Estimates, from a fitted model

# ML-estimated shear modulus [gigapascals]; ML-estimated bulk modulus [GPa]; ML-estimated melting point [kelvins]; ML-estimated average atomic volume [Å³]
Na6Ga2TcCl16 is 6.6 15.6 590 25.4
Ba₀.₉₂Ni₄Sn₄.₀₈Sb₇.₉₂ is 43.3 80 1100 23.6
CdAgF3 is 20.6 72 960 14.23
K3Li3Ca3Bi5 is 15.1 24.7 1100 30.6
RhFeCr is 86 185 1600 12.99
Zn₂Ca₂P₃ is 44.8 66 1600 20.3
GaRbF₄ is 26.6 46.9 1000 14.89
Sr₀.₇₅Ca₀.₂₅ is 6.0 13.3 940 52.4
Sr0.99Mn0.01O2H2 (P-3m1) is 19.7 32.1 990 11.77
Zr₀.₉₉Rh₀.₀₁C₀.₉₁ is 166 220 3600 13.28
Mo₄La₃Nd₂N₃ (C2/c) is 42.0 105 1700 19.60
InSiW is 96 151 1600 16.83
PdSrFe is 23.7 66 1100 21.2
Cs6Sr3SiF16 is 13.5 30.1 1100 21.1
Cs₂H₅F₇ is 5.4 11.9 330 15.49
Cu₀.₁Pt₀.₉ is 77 270 1800 14.72
Ga₂Nd₂SrO₇ is 82 154 1900 12.60
CaAl2Nd2O7 is 107 171 2000 11.37
Cu₂Ga₀.₅₃Ge₀.₄₇Te₃ is 22.6 53 960 26.1
NiHfNC is 120 226 2000 10.60
Al₀.₉₉Mn₀.₀₁HO₂ is 123 146 1400 7.30
Ni₂CdTiAs₂ is 47.6 117 1200 15.66
Ti₂AlC₀.₇₆N₀.₂₄ is 116 148 2200 13.64
Cu₂CS (P6₃/mmc) is 28.2 77 1100 13.97